formula; space group; system; method; remark; donor level (+1/0) above E_v [eV]
ZnMgSe2; Pmn21; selenium self-interstitial (Se_i); ML-r2SCAN+rVV10 with HSE06 band edges; further charges may be stable; 0.39